Surrogate-model predictions for known or invented materials (not calculations):

Crystal; Space group; Method; Predicted energy gap [eV]
Co1 Nb1 Y2; #62; ML-r²SCAN; 0.00